Within ML-r2SCAN meta-GGA, the (112) face of Pt9Zn2Sb (P4/mmm, no. 123) is found to have a work function of 5.1 eV.